Estimates for ideal, clean interfaces

P-3m1 TiS2(0001) with an Im-3m Fe(111) overlayer; ML-estimated r2SCAN+rVV10 (remark: this method failed a lab check: work of separation); ideal work of separation (W_sep): 1.86 J/m2
Zn(0001) on O-ended PdCoO2(0001) (delafossite structure); ML-estimated r2SCAN+rVV10 (remark: this method has passed no lab check, and failed one on pairs that react); separation work: 2.86 J/m2
Pbcn Mo2C(010) with an I41/amd Sn(100) overlayer; ML-estimated r2SCAN+rVV10; ideal work of separation (W_sep): 2.72 J/m2
P6/mmm YGa2(0001) with a P63/mmc Co(10-10) overlayer; ML-estimated r2SCAN+rVV10; ideal work of separation (W_sep): 3.16 J/m2
Fm-3m VN(100) with a P4/mmm Ba2Nb5O9(001) overlayer; ML-estimated r2SCAN+rVV10; ideal work of separation (W_sep): 2.06 J/m2
Cmc21 Ca3Ti2O7(100) on I-42m Cu2CdSnS4(001); ML-estimated r2SCAN+rVV10; ideal work of separation (W_sep): 0.81 J/m2
P63/mmc TiSe(10-10) with a Fm-3m LaH2(111) overlayer; ML-estimated r2SCAN+rVV10; ideal work of separation (W_sep): 1.21 J/m2
Fm-3m AcH2(111) with a P63/mmc Hf(10-10) overlayer; ML-estimated r2SCAN+rVV10; ideal work of separation (W_sep): 1.96 J/m2
Pm-3m YAg(100) with a Pnma Ir2Si(001) overlayer; ML-estimated r2SCAN+rVV10; ideal work of separation (W_sep): 4.31 J/m2
P63/mmc C(0001) with a R-3m Bi(0001) overlayer; ML-estimated r2SCAN+rVV10; ideal work of separation (W_sep): 0.33 J/m2
Fm-3m NdSe(100) on F-43m NbRuSb(110); ML-estimated r2SCAN+rVV10 (remark: this method failed a lab check: work of separation); ideal work of separation (W_sep): 1.89 J/m2
Fm-3m ScN(100) on F-43m GaAs(110); ML-estimated r2SCAN+rVV10; ideal work of separation (W_sep): 0.45 J/m2